orthorhombic magnesium bromide (Pnma) | ML-r2SCAN + SOC | E_g (r2SCAN+SOC) 5.01 eV
monoclinic NaSi2SnN5O8F4 (C2/c) | ML-r2SCAN + SOC | E_g (r2SCAN+SOC) 3.15 eV
orthorhombic Sr2YScO7 (Imma) | ML-r2SCAN + SOC | E_g (r2SCAN+SOC) 2.29 eV
orthorhombic Ba2PbHf2O6(SeO4) (Pnma) | ML-r2SCAN + SOC | E_g (r2SCAN+SOC) 3.79 eV
MgZn(AsO4)(OH) (P212121) | ML-r2SCAN + SOC | E_g (r2SCAN+SOC) 3.46 eV
Ba2NH (P-3m1) | ML-r2SCAN + SOC | E_g (r2SCAN+SOC) 1.49 eV
monoclinic LiYb2H5 (C2/c) | ML-r2SCAN + SOC | E_g (r2SCAN+SOC) 0.30 eV
orthorhombic LiScSnS4 (Imma) | ML-r2SCAN + SOC | E_g (r2SCAN+SOC) 0.82 eV
rhombohedral PtSb(PO4)3 (R3c) | ML-r2SCAN + SOC | E_g (r2SCAN+SOC) 2.05 eV
monoclinic tin tetrabromide (P21/c) | ML-r2SCAN + SOC | E_g (r2SCAN+SOC) 2.80 eV
LiCa2InGe2 (Pnma) | ML-r2SCAN + SOC | E_g (r2SCAN+SOC) 0.11 eV
orthorhombic SrB2Se6 (Cmc21) | ML-r2SCAN + SOC | E_g (r2SCAN+SOC) 2.01 eV
trigonal MgTi2Cr2Cu2O13 (P-3) | ML-r2SCAN + SOC | E_g (r2SCAN+SOC) 1.15 eV
K2LiInBr6 (I-4m2) | ML-r2SCAN + SOC | E_g (r2SCAN+SOC) 2.74 eV
tetragonal Lu2Se5O13 (I4cm) | ML-r2SCAN + SOC | E_g (r2SCAN+SOC) 3.92 eV
monoclinic BaSrN4F4 (C2/m) | ML-r2SCAN + SOC | E_g (r2SCAN+SOC) 6.18 eV
rhombohedral Fr2GeU3O12 (R-3m) | ML-r2SCAN + SOC | E_g (r2SCAN+SOC) 1.70 eV
monoclinic Ti2GeH6Ir3O12 (P21/c) | ML-r2SCAN + SOC | E_g (r2SCAN+SOC) 0.80 eV
monoclinic C13H11BrN2O3S (P21) | ML-r2SCAN + SOC | E_g (r2SCAN+SOC) 3.40 eV
monoclinic IrPS4 (C2/m) | ML-r2SCAN + SOC | E_g (r2SCAN+SOC) 1.14 eV
Li4NaCl5 (P3m1) | ML-r2SCAN + SOC | E_g (r2SCAN+SOC) 6.04 eV
triclinic C21H14BrFeO2S (P-1) | ML-r2SCAN + SOC | E_g (r2SCAN+SOC) 2.17 eV
orthorhombic BaBe2Pb2O7 (Pmn21) | ML-r2SCAN + SOC | E_g (r2SCAN+SOC) 1.31 eV
Na2AgAlAs2 (Ibam) | ML-r2SCAN + SOC | E_g (r2SCAN+SOC) 0.88 eV